1. RuO2 (P42/mnm), (110) surface: ML-RPBE RPBE ΔE$_{ads}$(*N) 1.3 eV